Rough figures, taken from calculations and perturbed at random.

What does approximate PBE0 give for the transition level above valence band (+1/-1) of a K interstitial next to a Sn substitutional on Si in alpha-quartz silica (remark: the host may rearrange around Sn_Si–K_i(-1))? 4.9 eV.
The entry for a H interstitial in monoclinic hafnium oxide records the approximate HSE06 transition level above valence band (+1/-1) as 4.04 eV.
Within the approximate r²SCAN approximation, the transition level above valence band (+1/0) for an Y substitutional on Hf next to an Y substitutional on Hf in ordered Hf0.5Zr0.5O2 (No. 7, chemically ordered alloy) (remark: the host may rearrange around Y_Hf–Y_Hf(+1)) takes the value 0.0 eV.
The approximate r²SCAN result for the transition level above valence band (+1/-1) of Si on Hf's site next to interstitial H in HfZrO4 (Pc, an ordered alloy) is 3.17 eV.
This section concerns a vacant N site next to a S substitutional on N in aluminum nitride, whose transition level above valence band (0/-1) in approximate HSE06 is 4.8 eV.
Based on approximate r²SCAN, the transition level above valence band (+1/0) for a Sc substitutional on Al next to a Hf substitutional on Al in aluminum nitride is estimated at about 3.76 eV.
Note that the approximate r²SCAN transition level above valence band (+3/+1) for a vacant O site next to a Ge substitutional on Y in cubic yttrium oxide (No. 206) is 2.19 eV.
If you need the transition level above valence band (0/-2) for a P substitutional on Si next to a C substitutional on N in sinoite (disilicon dinitride oxide), approximate HSE06 gives about 5.57 eV.
Applied to a H interstitial next to a P substitutional on Si in zinc-blende Si0.5Ge0.5 (chemically ordered alloy) (remark: P_Si–H_i(+2) can rearrange into a lower defect), approximate HSE06 gives the transition level above valence band (+2/0) as 0.0 eV.
